Machine-learning estimates, not calculations

## P4/mmm MnAl(001) on I-4 Cu2ZnSnS4(100)
ML-r²SCAN+rVV10 results
remark: this method failed a lab check: work of separation
work per unit area to separate the interface into two free surfaces: 2.2 J m⁻²

## Pm-3m HfRu(111) on Cmcm TlI(001)
ML-r²SCAN+rVV10 results
remark: this method failed a lab check: work of separation
work per unit area to separate the interface into two free surfaces: 1.6 J m⁻²